Approximate values: calculated results with some random noise added.

[approximate r2SCAN+rVV10 with HSE06 band edges] The valence band offset Ev(BiBrTe) − Ev(PbI2) for a PbI2/BiBrTe van der Waals heterostructure (remark: this method failed a lab check: barrier for holes) is about 0.47 eV.
For the valence band offset Ev(MoSSe) − Ev(ZrSSe) for a ZrSSe/MoSSe van der Waals heterostructure (remark: this method failed a lab check: barrier for holes), the approximate r2SCAN+rVV10 with HSE06 band edges value is 1.37 eV.
Note on a Mo0.5W0.5Te2/MoSeS van der Waals heterostructure (remark: this method failed a lab check: barrier for holes): valence band offset Ev(MoSeS) − Ev(Mo0.5W0.5Te2) with approximate r2SCAN+rVV10 with HSE06 band edges is about -1.2 eV.
For a PtTeSe/MoSeS van der Waals heterostructure (remark: this method failed a lab check: barrier for holes), approximate r2SCAN+rVV10 with HSE06 band edges gives the valence band offset Ev(MoSeS) − Ev(PtTeSe) as about -0.74 eV.
Evaluating the valence band offset Ev(ZrS3) − Ev(HfNI) for HfNI on ZrS3 (remark: this method failed a lab check: barrier for holes) with approximate r2SCAN+rVV10 with HSE06 band edges gives about -1.4 eV.
With exchange and correlation described by approximate r2SCAN+rVV10 with HSE06 band edges, the valence band offset Ev(GeSe) − Ev(MoTe2) for a MoTe2/GeSe van der Waals heterostructure (remark: this method failed a lab check: barrier for holes) is about 0.2 eV.
